Q: What does ML-r²SCAN+rVV10 give for Fm-3m Pb(100) on Cmcm CrB(010) (remark: this method failed a lab check)?
A: The ideal work of separation (W_sep) is 2.6 J m⁻².

Task: estimate the ML-r²SCAN result for SrFeRuGe₂ (I-4m2, tetragonal).
Answer: plasma energy ħω_p 2.1 eV